# Estimates from a network trained on simulations for possibly hypothetical materials

Crystal  Symmetry  System  Theory  Remark  Result
Br4Ca3F4Sn  P1, #1  -  ML-r²SCAN  -  m_h* 2.40 m₀
Ge2O2Y5  Cmce, #64  Y diffusion via vacancies, path: the easiest  ML-r2SCAN on a learned potential's paths  -  migration barrier 1.13 eV
Mo5N5Nb  P42/mnm, #136  -  ML-vdW-DF3-opt2  -  enthalpy of formation -0.62 eV per atom
Cu2O7Sr4  C2/m, #12  -  ML-HSE  -  estimated electronic band gap 1.90 eV
LaO14Sc5Y2Zn2  C2/m, #12  -  ML-r²SCAN  -  shear modulus μ 74 GPa
As2Au3CuS2  P-4m2, #115  (001) slab, from the bulk band edges  ML-HSE  -  ionisation energy 5.42 eV
amorphous Ge35Se60Te5  -  -  ML-r²SCAN  a learned potential made the glass  static relative permittivity 9.8
amorphous Zn62Ga19Si19 oxide  -  -  ML-r2SCAN+rVV10  a learned potential made the glass  elastic modulus (E) 87 GPa
In0.6875Al0.3125As/GaAs0.8125P0.1875 on AlAs(110)  -  -  ML-HSE06 + spin-orbit coupling  this method failed a lab check  valence band offset E_v(In0.6875Al0.3125As) − E_v(GaAs0.8125P0.1875) 0.19 eV
La3Y3P4O2  Immm  -  ML-r²SCAN  -  electron-phonon resistivity at 300 K 33.2 micro-ohm cm
TiO2(110) (P42/mnm)/La2Si2O7(011) heterostructure  -  -  ML-r2SCAN+rVV10 with HSE06 band edges  -  valence band offset E_v(TiO2) − E_v(La2Si2O7) -0.84 eV
C10H8CaF4O6  C2/c  -  ML-r2SCAN+rVV10  -  m_h* 12.8 m₀
Pnma SnSe(100) on P63/mmc GaS(0001)  -  -  ML-r2SCAN+rVV10  this method failed a lab check  work of separation 0.27 J/m²
rhombohedral InSe(0001) contacted by Cu(110)  -  -  ML-r2SCAN+rVV10 with HSE06 band edges  this method failed a lab check  E_c − E_F at the interface -0.12 eV
amorphous 42.4P2O5-48.5SnO2-9.1Al2O3 (mol%)  -  -  ML-r2SCAN+rVV10  a learned potential made the glass  elastic modulus (E) 68 GPa
Hf2In4O19Pb3V2  P-1, #2  -  ML-r²SCAN  -  estimated electronic band gap 1.02 eV
C7H3Br2NO  P-1, #2  (011) slab, from the bulk band edges  ML-r²SCAN  -  ionisation energy 5.88 eV
CaLu2O4  Pnma  -  ML-r²SCAN  -  m_h* 2.47 m₀
Cd3Ge2O7  P21/c, #14  paired Cd-on-Ge and Ge-on-Cd antisites, charge: 0  ML-r²SCAN  -  ΔE for site exchange of a nearby atom pair 3.37 eV
Ba2Cu4ErO8  Cmmm, #65  -  ML-r²SCAN  4f levels left out  estimated electronic band gap 0.00 eV
Co2S2Tl  I4/mmm, #139  (104) slab  ML-r²SCAN  -  work function φ 4.29 eV
TiS2 (titanium disulfide)  R-3m, #166  Be-on-S substitution  ML-HSE  further charges may be stable  (0/+) level relative to the valence band maximum 0.57 eV
C2CaSnZr  P21/m, #11  -  ML-r²SCAN  -  enthalpy of formation -0.48 eV per atom
TaNi2Ga on Ge(110)  -  -  ML-r2SCAN with HSE06 band edges  this method failed a lab check  E_c − E_F at the interface 0.48 eV
Y5Si3/SiGe(110) contact  -  -  ML-r²SCAN  -  interfacial energy γ 0.11 J/m²
GePtSr  P213, #198  neutral Pt vacancy defect, Pt-rich limit  ML-r²SCAN  -  defect formation enthalpy ΔH_f 2.59 eV
Al0.875Ga0.125As0.6875P0.3125/In0.625Al0.125Ga0.25P on a (110) GaAs substrate  -  -  ML-HSE06 + spin-orbit coupling  this method failed a lab check  conduction band offset E_c(In0.625Al0.125Ga0.25P) − E_c(Al0.875Ga0.125As0.6875P0.3125) 0.06 eV
Li3S15Sc7Zr3  Cm, #8  -  ML-r²SCAN  -  bulk modulus B_0 70 GPa
YSc3O6  Ia-3  Ce on Sc's site  an ML model of the study of a defect (r2SCAN, against HSE06's band edges)  further charges may be stable  mid-gap defect formation energy in the most favourable chemical-potential limit -0.18 eV
CoIn2Pd7Pt3Ti5  C2/m, #12  -  ML-r²SCAN  -  intraband plasma frequency 2.49 eV
amorphous Al61Y28Hf11 oxide  -  -  ML-r²SCAN  a learned potential made the glass  static relative permittivity 12.6
HgSc2S4  Pc  -  ML-HSE  -  estimated electronic band gap 2.07 eV